ML-DFT (r2SCAN) gives CaScBO4 (P21/m, no. 11) (remark: without LO-TO splitting) a highest Γ-point phonon frequency of 984 cm⁻¹.